Surrogate-model predictions for possibly hypothetical materials

compound & symmetry & theory & result \\
\hline
ZnV2O6 & P21/c & ML-r²SCAN, quasi-harmonic to first order & r²SCAN orientation-averaged coefficient of linear thermal expansion at 300 K 11.4 ppm/K \\
lutetium tantalum niobium oxide LuTaNb2O9 & No. 67 & ML-r²SCAN, quasi-harmonic to first order & r²SCAN orientation-averaged coefficient of linear thermal expansion at 300 K 3.6 ppm/K \\
Zr2ZnB2 & Cmmm & ML-r²SCAN, quasi-harmonic to first order & r²SCAN orientation-averaged coefficient of linear thermal expansion at 300 K 7.6 ppm/K \\
lanthanum titanium germanide La8TiGe7 & No. 1 & ML-r2SCAN & average linear thermal expansion coefficient at 300 K 11.1 ppm/K \\
lanthanum technetium germanide LaTc4Ge2 & No. 1 & ML-r2SCAN & average linear thermal expansion coefficient at 300 K 7.5 ppm/K \\
zinc silicon nitride (ZnSiN2) & No. 33 & ML-r2SCAN & average linear thermal expansion coefficient at 300 K 3.9 ppm/K \\
aluminum boride Al3B2 & No. 143 & ML-r2SCAN & average linear thermal expansion coefficient at 300 K 10.5 ppm/K \\
NaAsS2 & R-3m & ML-r²SCAN+rVV10, quasi-harmonic to first order & r²SCAN orientation-averaged coefficient of linear thermal expansion at 300 K 28.0 ppm/K \\
AZTS (Ag2ZnSnS4) & No. 2 & ML-r2SCAN & average linear thermal expansion coefficient at 300 K 7.1 ppm/K \\
PrAlO3 & Pnma & ML-r²SCAN, quasi-harmonic to first order & r²SCAN orientation-averaged coefficient of linear thermal expansion at 300 K 7.5 ppm/K \\
lanthanum iridium silicide LaIrSi & No. 194 & ML-r²SCAN+rVV10 & average linear thermal expansion coefficient at 300 K 7.7 ppm/K \\
Mg6 Se4 Si5 & No. 139 & ML-r²SCAN, quasi-harmonic to first order & r²SCAN orientation-averaged coefficient of linear thermal expansion at 300 K 13.6 ppm/K \\
Rh-W compound Rh3W & No. 221 & ML-r²SCAN, quasi-harmonic to first order & r²SCAN orientation-averaged coefficient of linear thermal expansion at 300 K 7.5 ppm/K \\
B1 O6 Sb1 Sn1 & No. 65 & ML-r²SCAN, quasi-harmonic to first order & r²SCAN orientation-averaged coefficient of linear thermal expansion at 300 K 4.2 ppm/K \\
thulium indium nitride TmIn2N4 & No. 63 & ML-r²SCAN, quasi-harmonic to first order & r²SCAN orientation-averaged coefficient of linear thermal expansion at 300 K 9.8 ppm/K \\
sodium lithium aluminum telluride NaLiAl2Te4 & No. 140 & ML-r²SCAN, quasi-harmonic to first order & r²SCAN orientation-averaged coefficient of linear thermal expansion at 300 K 28.2 ppm/K \\
mercury(I) azide (HgN3) & No. 14 & ML-r2SCAN & average linear thermal expansion coefficient at 300 K 27.7 ppm/K \\
strontium gadolinium cadmium oxide Sr3Gd4Cd9O18 & No. 221 & ML-r²SCAN, quasi-harmonic to first order & r²SCAN orientation-averaged coefficient of linear thermal expansion at 300 K 10.5 ppm/K \\
lanthanum telluride La2Te & No. 164 & ML-r²SCAN+rVV10 & average linear thermal expansion coefficient at 300 K 10.7 ppm/K \\
Er1 La1 N1 Na1 S2 & No. 164 & ML-r2SCAN & average linear thermal expansion coefficient at 300 K 13.6 ppm/K \\
Pt7Ni2 & P-31m & ML-r²SCAN, quasi-harmonic to first order & r²SCAN orientation-averaged coefficient of linear thermal expansion at 300 K 10.1 ppm/K \\
Mg-Mn-Al-Pt compound Mg21MnAl6Pt4 & No. 148 & ML-r²SCAN, quasi-harmonic to first order & r²SCAN orientation-averaged coefficient of linear thermal expansion at 300 K 15.7 ppm/K \\
SrIn2O4 & Pnma & ML-r2SCAN & average linear thermal expansion coefficient at 300 K 9.3 ppm/K \\
Ag2 As1 Sc3 Te4 & No. 166 & ML-r²SCAN+rVV10, quasi-harmonic to first order & r²SCAN orientation-averaged coefficient of linear thermal expansion at 300 K 17.9 ppm/K \\
Y2Be3Si5 & P-3m1 & ML-r²SCAN, quasi-harmonic to first order & r²SCAN orientation-averaged coefficient of linear thermal expansion at 300 K 11.0 ppm/K \\
titanium gallium cobalt germanide Ti2Ga15CoGe6 & No. 227 & ML-r2SCAN & average linear thermal expansion coefficient at 300 K 15.7 ppm/K \\
hafnium scandium titanium nitride Hf3ScTiN5 & No. 9 & ML-r²SCAN, quasi-harmonic to first order & r²SCAN orientation-averaged coefficient of linear thermal expansion at 300 K 6.8 ppm/K \\
Y11Au9Pt4 & Pc & ML-r²SCAN, quasi-harmonic to first order & r²SCAN orientation-averaged coefficient of linear thermal expansion at 300 K 12.1 ppm/K \\
Zr4NbRu5 & P4/mmm & ML-r²SCAN, quasi-harmonic to first order & r²SCAN orientation-averaged coefficient of linear thermal expansion at 300 K 6.9 ppm/K \\
CrNiP & I4/mmm & ML-r²SCAN+rVV10, quasi-harmonic to first order & r²SCAN orientation-averaged coefficient of linear thermal expansion at 300 K 11.7 ppm/K \\
Au6 Ir9 Mn8 Pr1 V3 & No. 51 & ML-r2SCAN & average linear thermal expansion coefficient at 300 K 10.2 ppm/K \\
B1 P1 Rh2 W2 & No. 194 & ML-r2SCAN & average linear thermal expansion coefficient at 300 K 7.1 ppm/K \\